Estimates, from a fitted model

RT ML-estimated modulus of elasticity of Ta0.91V0.09C: 571 gigapascals
In what follows, the ML-estimated Young's modulus of MoCoV is taken as 286 GPa.
By comparison, the ML-estimated Young modulus of Ba0.92Ni4Bi7.1Si4.9 is 84 GPa.
Ni0.3B0.7 | ML-estimated Young's modulus | 320 GPa
At room temperature, NaH6NO6 has an ML-estimated tensile modulus of 25 GPa.